# Surrogate-model predictions (not simulated directly)

ML-r²SCAN+rVV10 with HSE06 band edges gives Pt(001) on GeO2(0001) (quartz structure) an n-SBH of 1.02 eV.
ML-DFT (r2SCAN) predicts that ScGa3 deposited on β-Ga2O3(001) has an interfacial energy of -0.72 J/m^2.
ML-hybrid DFT (HSE06) gives ZnGaO4B (Pnma) a high-frequency relative permittivity of 3.32.
ML-DFT (r2SCAN) gives the neutral point defect Vac_Fe in intermetallic Fe2Pd3Au (P4/mmm) (iron-rich environment) an E_f of 1.12 eV.
ML-hybrid DFT (HSE06) predicts that Ga2Dy6As3Se (Immm) (remark: 4f levels left out) has an estimated energy gap of 0.00 eV.
ML-r²SCAN+rVV10 with HSE06 band edges gives a lutetium titanate (100) (Fd-3m)/calcium molybdate (112) (I4_1/a) stack a valence band offset ΔEv (positive if lower in CaMoO4) of 0.73 eV.
ML-r²SCAN+rVV10 gives a (131) slab of NiTl3Br2Cl3 (C2/m) a surface energy of 0.25 J/m^2.
ML-DFT (r2SCAN) predicts that Sr3P4O14 (P2_1/c) has an effective mass of electrons of 7.0 mₑ.
ML-RPBE gives the (001) surface of PdSi (P4/mmm) an oxygen adsorption energy calculated with the RPBE functional of -0.35 eV.
ML-hybrid DFT (HSE06) predicts that a (001) slab of bismuth sulfobromide (BiSBr) (Pnma) (from the bulk band edges) has a VBM depth below vacuum of 7.09 eV.
ML-r²SCAN with HSE06 band edges gives IrSn deposited on aluminum phosphide (001) (remark: this method failed a lab check) an n-SBH of 0.81 eV.
ML-r²SCAN+D3 gives amorphous GeAsSbS (atomic ratio Ge:As:Sb:S = 33:19:10:38) (remark: a learned potential made the glass) a ΔEf of -0.08 eV/atom.
ML-r²SCAN+rVV10 gives the (110) surface of CoSb (Fm-3m) a surface energy of 1.25 J/m^2.
ML-r²SCAN+rVV10 with HSE06 band edges predicts that a hafnium oxide (100) (Pca2_1)/InGaP2(112) (P-4m2) [zincblende (110)] stack has a valence band offset ΔEv (positive if lower in InGaP2) of -3.36 eV.
ML-r²SCAN+U gives BaLa2CuO5 (I4cm) a hole effective mass of 2.31 mₑ.
ML-DFT (r2SCAN) predicts that Ca2MgMoO6 (calcium magnesium molybdenum oxide) (P-1) has an ion-clamped dielectric constant (r²SCAN) of 4.43.
ML-r²SCAN+rVV10 with HSE06 band edges predicts that monolayer α-In2Se3 (octahedral In down) on ZrN(100) (remark: this method failed a lab check) has an n-SBH of -0.46 eV.
ML-r²SCAN+U gives Li2MnCr2Ni5O14 (R3) a compression modulus of 162 GPa.
ML-r²SCAN+rVV10 predicts that RbLiGa2Br8 (rubidium lithium gallium bromide) (Cm) has an effective mass of electrons of 0.52 mₑ.
ML-r²SCAN+rVV10 with HSE06 band edges predicts that I4/mmm Sr2TiO4(110) on F-43m CuBr(100) has a valence band offset ΔEv (positive if lower in CuBr) of -1.85 eV.
ML-HSE06, on the structure from r²SCAN+U predicts that MoFeO3 (molybdenum iron oxide) (P3) has a high-frequency relative permittivity of 6.75.
ML-r²SCAN+rVV10 gives the (011) surface of CaSc2Te4 (Imma) a surface energy of 0.58 J/m^2.
ML-DFT (r2SCAN) predicts that Al in dilute solid solution in zirconium (Zr) (Fm-3m) has a solution energy E_sol (elemental solute reference) of -0.84 eV.
ML-DFT (r2SCAN) gives amorphous GeTeS (atomic ratio Ge:Te:S = 47:13:40) (remark: a learned potential made the glass) a low-frequency dielectric constant of 19.5.
ML-r²SCAN+rVV10 gives CaGe4Bi10Sb (Pm-3m) a compression modulus of 50.4 GPa.
ML-DFT (r2SCAN) gives TiCu2Al deposited on SiGe(001) an interfacial energy of 0.94 J/m^2.
ML-DFT (r2SCAN) gives Ce2ThO6 (cerium thorium oxide) (Immm) a static εr of 27.2.
ML-r²SCAN on a learned potential's paths predicts that Ca vacancy hopping in calcium stannate (CaSnO3) (Pnma) (ion charge: 2, path: the easiest) has a migration barrier of 3.09 eV.
ML-hybrid DFT (HSE06) predicts that NaSe3 (sodium selenide) (P2_1/c) has an estimated energy gap of 1.52 eV.
ML-DFT (r2SCAN) gives a (110) slab of intermetallic Ho3Fe3AlGa8 (Pm-3m) a surface energy of 1.38 J/m^2.
ML-hybrid DFT (HSE06) predicts that TaGe4P3N12 (P-1) has a formation energy of -0.38 eV/atom.
ML-hybrid DFT (HSE06) predicts that the point defect P_i in bismuth phosphate (BiPO4) (P2_1/c) (remark: further charges may be stable) has a (+1/0) defect level above the top of the valence band of 3.82 eV.